{"formula": "V2Zn2BaO8", "sg": "#148", "xc": "ML-r²SCAN", "electron effective mass [electron masses]": 6.0}
{"formula": "TaAg2SbP4O15", "sg": "P23", "xc": "ML-r2SCAN+rVV10", "electron effective mass [electron masses]": 7.1}
{"formula": "LiTlI4O12", "sg": "#20", "xc": "ML-r2SCAN+rVV10", "electron effective mass [electron masses]": 1.73}
{"formula": "Ag2SrSiSeS3", "sg": "#1", "xc": "ML-r²SCAN", "electron effective mass [electron masses]": 0.267}
{"formula": "sodium monouranate", "sg": "#61", "xc": "ML-r2SCAN+U", "electron effective mass [electron masses]": 32}
{"formula": "RbZnN3O6", "sg": "P21/c", "xc": "ML-r²SCAN", "electron effective mass [electron masses]": 11.1}
{"formula": "Ni2ZnRb10O10", "sg": "#5", "xc": "ML-r²SCAN", "electron effective mass [electron masses]": 25.4}
{"formula": "PuPbAg2Cl8", "sg": "#2", "xc": "ML-r2SCAN+U+rVV10", "electron effective mass [electron masses]": 24.2}